- InN (P6_3mc), (10-10) surface plane, from the bulk band edges: ML-DFT (r2SCAN) ionization energy 5.3 eV